Estimates from a network trained on simulations (not calculations).

an ML model of a dielectric-dependent hybrid + SOC gives the PbHfxTi1−xO3 (x = 0.75)/BaSnxTi1−xO3 (x = 0.25) heterojunction (substrate: K0.5Ag0.5NbO3(001)) (remark: this method failed a lab check) a hole barrier from the first layer into the second of 0.98 eV. ML-r²SCAN+rVV10 with HSE06 band edges predicts that monolayer BiOCl on Tl(0001) (remark: this method failed a lab check) has an electron barrier of -0.42 eV. ML-DD-RSH-CAM gives a vacancy on the O sublattice (v_{O}) in triclinic V2GeAs3O9 [P-1] (remark: further charges may be stable) a transition level above valence band (0/-1) of 2.68 eV. ML-DFT-PBEsol predicts that hexagonal intermetallic ScGa2 [P6/mmm] has a phonon-limited resistivity at 300 K of 22.6 μΩ cm. ML-r²SCAN+rVV10 gives 2L-VRhTe4 (remark: this method failed a lab check) a work of separation of 0.417 J/m². ML-r²SCAN+rVV10 predicts that monoclinic GdGeF7 [P21] has a bulk modulus of 51.8 GPa. ML-r²SCAN+rVV10 predicts that amorphous Zr68Co32 oxynitride with 50% N (remark: a learned potential made the glass) has a density of 5.68 g/cm³. ML-r²SCAN+rVV10 gives amorphous Ge52Ga14S27Te7 (remark: a learned potential made the glass) a formation energy of -0.13 eV/atom. ML-DFT (r2SCAN) gives As dissolved in Al at 750 K a free energy of segregation to grain boundaries of -0.47 eV. ML-DFT (r2SCAN) gives the (111) face of orthorhombic terbium cobalt germanide (TbCoGe2) [Cmcm] a surface energy of 1.27 J/m2. ML-hybrid DFT (HSE06) predicts that cubic calcium silver fluoride (CaAgF5) [P4332] has an estimated band gap of 3.14 eV. ML-hybrid DFT (HSE06) gives monoclinic Si2Sb2Te [P21/m] an estimated band gap of 0.00 eV.